Surrogate-model predictions

AgI(100) covered by Ac(100) by ML-predicted r2SCAN+rVV10 (remark: this method failed a lab check: work of separation) → work of separation 1.6 J/m2
Cmcm ZrSi2(001) on Fm-3m Rb2SnCl6(100) by ML-predicted r2SCAN+rVV10 (remark: this method failed a lab check: work of separation) → work of separation 0.5 J/m2
BaWO4(001) covered by Ag(110) by ML-predicted r2SCAN+rVV10 (remark: this method failed a lab check: work of separation) → work of separation 0.6 J/m2
Nb(110) covered by V3Si(110) by ML-predicted r2SCAN+rVV10 → work of separation 4.7 J/m2
Ni(111)/Al2SiO5(001) interface by ML-predicted r2SCAN+rVV10 (remark: this method failed a lab check: a work of adhesion's change between two substrates) → work of separation 1.1 J/m2
Ga(010)/VSi2(0001) interface by ML-predicted r2SCAN+rVV10 (remark: this method has passed no lab check, and failed one on pairs that react) → work of separation 2.3 J/m2
P63/mmc NiSb(0001) on P-4m2 Ga2AsP(100) [zincblende (110)] by ML-predicted r2SCAN+rVV10 (remark: this method failed a lab check: work of separation) → work of separation 2 J/m2
V3Sb(110) covered by YGe(001) by ML-predicted r2SCAN+rVV10 → work of separation 3.4 J/m2
BaSe3(100) covered by Ni2B(110) by ML-predicted r2SCAN+rVV10 (remark: this method failed a lab check: work of separation) → work of separation 2.7 J/m2
RbAlF4(100) covered by ScGe(001) by ML-predicted r2SCAN+rVV10 (remark: this method failed a lab check: work of separation) → work of separation 0.8 J/m2
CaS(100) covered by NaBr(100) by ML-predicted r2SCAN+rVV10 → work of separation 0.7 J/m2
Ti5Te4(110) covered by Ag3Sn(021) by ML-predicted r2SCAN+rVV10 → work of separation 0.9 J/m2
P21/m TaS3(10-1) on Pm-3m SmRh(110) by ML-predicted r2SCAN+rVV10 → work of separation 2 J/m2
Pt2Te3(0001) covered by TmAu(110) by ML-predicted r2SCAN+rVV10 → work of separation 1.6 J/m2
ZnV2O6(001) covered by Te3SeO8(001) by ML-predicted r2SCAN+rVV10 → work of separation 0.5 J/m2
SrAs(10-10) covered by Mo2N(001) by ML-predicted r2SCAN+rVV10 (remark: this method failed a lab check: work of separation) → work of separation 1.8 J/m2
R-3m B6O(01-12) on R-3m KLaO2(10-14) by ML-predicted r2SCAN+rVV10 → work of separation 1.5 J/m2
P-62m Pt2Ge(10-10) on I41md NbAs(001) by ML-predicted r2SCAN+rVV10 → work of separation 4.3 J/m2
Ni2Si(001) covered by tetragonal MoO2(001) by ML-predicted r2SCAN+rVV10 → work of separation 2.2 J/m2
Mo3Ga(111) covered by Pb(100) by ML-predicted r2SCAN+rVV10 → work of separation 2.5 J/m2
ScAlN2(010) [wurtzite (10-10)] covered by Rb2Te(110) by ML-predicted r2SCAN+rVV10 → work of separation 0.8 J/m2
Pm-3m PaIr3(110) on Fm-3m Rh(111) by ML-predicted r2SCAN+rVV10 → work of separation 4.6 J/m2
Zr(0001) covered by Co2AlSi2(01-11) by ML-predicted r2SCAN+rVV10 → work of separation 3.9 J/m2
P21/m Ir4Si5(001) on F-43m CdS(110) by ML-predicted r2SCAN+rVV10 (remark: this method failed a lab check: work of separation) → work of separation 1.5 J/m2